Crystal; Symmetry; Method; Elastic constant (C66) [GPa]
tetragonal lanthanum cobalt palladium germanide (LaCoPdGe2); P4/nmm, no. 129; ML-r2SCAN meta-GGA; 43.9
tetragonal calcium gallium fluoride (Ca5Ga3F); I4/mcm, no. 140; ML-r2SCAN meta-GGA; 31.6
triclinic strontium platinum oxide (Sr2Pt7O18); P-1, no. 2; ML-r2SCAN meta-GGA; 75.2
tetragonal Ta-Pd-Pt compound TaPd2Pt; I-4m2, no. 119; ML-r2SCAN meta-GGA; 146.5
Ca2Ti3O8; P21/c; ML-r2SCAN meta-GGA; 50.5
monoclinic Pt-Ru-Bi compound Pt2RuBi4; C2/m, no. 12; ML-r2SCAN meta-GGA; 42.1
YPt3Ga; P4mm; ML-r2SCAN meta-GGA; 79.0
tetragonal europium lanthanum zirconium nitride (EuLa2ZrN); P4/mmm, no. 123; ML-r2SCAN+rVV10; 34.2
monoclinic Nb2O5 (niobium pentoxide); C2/c, no. 15; ML-r2SCAN meta-GGA; 58.3
defect chalcopyrite zinc indium selenide; -; ML-r2SCAN+rVV10 and r2SCAN; 31.7
orthorhombic Cd3Ga2Te6Cl14; Pmna, no. 53; ML-r2SCAN+rVV10; 8.0
orthorhombic yttrium iridium silicide (YIr3Si2); Imma, no. 74; ML-r2SCAN meta-GGA; 111.2